BaCr2AtO8 (I-4m2, No. 119) / ML-r2SCAN+U / conduction-band effective mass: 4.3 m₀
Li3DyAs2 (P-3m1, No. 164) / ML-r²SCAN / conduction-band effective mass: 0.32 m₀
AuCuAl2Te4 (I-42m, No. 121) / ML-r2SCAN+rVV10 / conduction-band effective mass: 0.123 m₀
ZnSnAsP (I212121) / ML-r²SCAN / conduction-band effective mass: 0.069 m₀
MgPdS3 (Pc, No. 7) / ML-r2SCAN, without spin-orbit coupling, over all directions / conduction-band effective mass: 0.77 m₀
Ba10P2N3Cl3F2 (P-1, No. 2) / ML-r2SCAN+rVV10 / conduction-band effective mass: 0.75 m₀
LiEu3SiO4Cl3 (Pmna, No. 53) / ML-r²SCAN / conduction-band effective mass: 0.51 m₀
Cs4Pt2OCl10 (I4/mmm, No. 139) / ML-r2SCAN+U+rVV10 / conduction-band effective mass: 1.21 m₀
FrTl(SO4)2 (R-3, No. 148) / ML-r²SCAN / conduction-band effective mass: 1.22 m₀
K2ZnS2 (Ibam, No. 72) / ML-r2SCAN+rVV10 / conduction-band effective mass: 0.32 m₀
La2O2(SeO4) (C2/c, No. 15) / ML-r²SCAN / conduction-band effective mass: 0.78 m₀
AuAsS2 (Pm, No. 6) / ML-r2SCAN+rVV10 / conduction-band effective mass: 0.36 m₀
Y2MgZn2InO3F9 (P-1, No. 2) / ML-r2SCAN+rVV10, without spin-orbit coupling, over all directions / conduction-band effective mass: 0.54 m₀
Zn9H24Al2N2 (C2/m) / ML-r2SCAN+rVV10 / conduction-band effective mass: 0.73 m₀
Li2H8SeSN2O8 (C2/c, No. 15) / ML-r²SCAN / conduction-band effective mass: 0.79 m₀
NaMgCl6 (P-1) / ML-r²SCAN / conduction-band effective mass: 7.6 m₀
C10H7Br3As2O (P-1, No. 2) / ML-r2SCAN+rVV10 / conduction-band effective mass: 3.5 m₀
LaBiOS2 (P21/m) / ML-r²SCAN / conduction-band effective mass: 0.54 m₀
LiAgSiF6 (P-31c) / ML-r2SCAN+rVV10 / conduction-band effective mass: 0.64 m₀
Be3CoSe4 (I-42m) / ML-r2SCAN+rVV10 / conduction-band effective mass: 3.0 m₀
BaC2 (Cmce, No. 64) / ML-r²SCAN / conduction-band effective mass: 0.58 m₀
Ca3NpN4 (I4/mmm, No. 139) / ML-r²SCAN / conduction-band effective mass: 3.1 m₀
Tl2CoGeO6 (R3, No. 146) / ML-r2SCAN+U / conduction-band effective mass: 0.200 m₀
Rb2TeS3 (P1) / ML-r2SCAN+rVV10 / conduction-band effective mass: 1.24 m₀
MgZnSiO4 (Pnma, No. 62) / ML-r²SCAN / conduction-band effective mass: 0.40 m₀
Ba6Lu2W3O18 (R-3m, No. 166) / ML-r²SCAN / conduction-band effective mass: 1.82 m₀
Cu2TiO4 (Fddd, No. 70) / ML-r²SCAN / conduction-band effective mass: 4.6 m₀
K3GeSb2S6 (C2/m, No. 12) / ML-r2SCAN+rVV10 / conduction-band effective mass: 0.71 m₀
CsNaAu4P2 (I-4m2, No. 119) / ML-r2SCAN+rVV10 / conduction-band effective mass: 0.220 m₀
AcNBrF (R3m, No. 160) / ML-r2SCAN+rVV10 / conduction-band effective mass: 0.95 m₀
K2Tl3InI6 (C2/m, No. 12) / ML-r2SCAN+rVV10 / conduction-band effective mass: 0.41 m₀
AgScGeS4 (I-4, No. 82) / ML-r²SCAN / conduction-band effective mass: 1.91 m₀